Estimates, from a fitted model

Columns: ML-estimated thermal conductivity λ [W m⁻¹ K⁻¹]; ML-estimated melting point [K]; ML-estimated volume per atom [Å³]; ML-estimated coefficient of linear thermal expansion [10⁻⁶/K]
Ga0.02Cu2Ge0.98Se3 1.65, 976, 21.7, 9
Mg2Ge0.1Sn0.9 (Fm-3m) 4.14, 1066, 25.4, 16
KSrMnCd2As3 1.31, 1210, 25.7, 18
Na2AlScF8 3.07, 1079, 12.53, 12
Ba2SnSe2S2 (P21/m) 0.97, 1395, 30.6, 14
LiPSe2 2.05, 766, 21.0, 24
CuFeO1.6S0.4 6.4, 1321, 12.96, 8
YbMg2Sb1.98As0.02 2.61, 1442, 28.2, 14
TiSiTe3 1.47, 1143, 27.7, 13
Cr8S1.29Pt13.71 11.0, 1744, 14.56, 11
MnBr0.08Cl0.92N2Yb0.02O0.03 3.06, 819, 17.71, 19
YRuP 13.7, 2052, 17.32, 10
Mg0.5Zn0.5Se 4.98, 1545, 24.3, 6.5
Hf1.12Ru0.98Sb0.72P0.18 5.3, 2052, 17.95, 9
YAgAs2 17.6, 1383, 20.3, 15
EuCr4S7 1.87, 1574, 17.96, 11
GeMgP2 (I-42d) 21.3, 1321, 21.9, 4.3
CuCr1.78Sn0.22S4 1.94, 1428, 17.36, 10
Zr0.19Ti0.81CoSb (No. 216) 13.4, 1731, 17.20, 9
Li4SnTe3 1.24, 1069, 25.3, 24
Lu1.5La0.5C2.931 5.9, 2271, 13.98, 9
Ca2PBr 2.72, 1751, 27.1, 21
RbNaTe 1.08, 1059, 36.8, 33
TlLaTe2 0.93, 1409, 36.6, 16